Estimates for ideal, clean interfaces

V$_2$MoO$_8$ (010) on top of AgBr (111) / surrogate r2SCAN+rVV10 / ideal work of separation (W$_{sep}$): 0.64 J m⁻²
P4/nmm PaAs2(001) on I4/mmm Ba4As2O(001) / surrogate r2SCAN+rVV10 (remark: this method failed a lab check: work of separation) / ideal work of separation (W$_{sep}$): 0.61 J m⁻²
YCo$_5$ (11$\bar{2}$1) on top of HfW$_2$ (111) / surrogate r2SCAN+rVV10 / ideal work of separation (W$_{sep}$): 4.73 J m⁻²
Fe$_4$N (100) on top of Cr$_2$AlC (0001) / surrogate r2SCAN+rVV10 / ideal work of separation (W$_{sep}$): 5.48 J m⁻²
P4/mmm TiAlN2(001) [rock salt (100)] on Pm-3m SrTiO3(100) / surrogate r2SCAN+rVV10 (remark: this method failed a lab check: work of separation) / ideal work of separation (W$_{sep}$): 2.15 J m⁻²
P-62m Pd2Si(10-10) on Fm-3m Ir(111) / surrogate r2SCAN+rVV10 / ideal work of separation (W$_{sep}$): 4.03 J m⁻²
BiPO$_4$ (0001) on top of Rb$_2$TeCl$_6$ (111) / surrogate r2SCAN+rVV10 / ideal work of separation (W$_{sep}$): 0.36 J m⁻²
LiGa (100) on top of V$_2$AlC (0001) / surrogate r2SCAN+rVV10 / ideal work of separation (W$_{sep}$): 2.85 J m⁻²
Ir (111) bonded to VB (101) / surrogate r2SCAN+rVV10 (remark: this method has passed no lab check, and failed one on pairs that react) / separation work: 4.65 J m⁻²
Pm-3m LaMg(100) on P-3m1 MgI2(01-11) / surrogate r2SCAN+rVV10 (remark: this method failed a lab check: work of separation) / ideal work of separation (W$_{sep}$): 0.81 J m⁻²
TiIr$_3$ (111) on top of BaSiO$_3$ (001) / surrogate r2SCAN+rVV10 (remark: this method failed a lab check: work of separation) / ideal work of separation (W$_{sep}$): 1.24 J m⁻²
Nb$_4$N$_5$ (001) on top of SnSe (010) (Cmcm) / surrogate r2SCAN+rVV10 (remark: this method failed a lab check: work of separation) / ideal work of separation (W$_{sep}$): 0.87 J m⁻²